Estimates, from a fitted model

For each compound: ML-estimated band gap [electron volts]; ML-estimated bulk modulus [GPa]
HoFe0.44Cr0.56O3: 2.0 190
Lu3PbO3F5: 5.1 110
Sr2Li3Tc3S4O26: 2.6 38
CaNbPO2: 1.1 110
Ga3AsP2: 2.1 80
CuK2Se4Ti [Fddd]: 1.6 22
Rb0.8K0.2ScSe2O6: 5.1 33
Sr2Ni0.75Zn0.25TeO6: 3.9 140
Y2InSe4Br [C2/m]: 1.8 38
P0.9I0.1O2F: 5.4 18
Cu0.1Ni0.9I2: 1.8 19
Gd3In6FeO15: 3.1 170
Rb0.8K0.2Bi3S5: 1.1 30
Ba0.97Ca0.03Al2S4: 4.9 37
Pr2EuBeO5: 2.5 130
ZnHgSiSe4: 2.1 44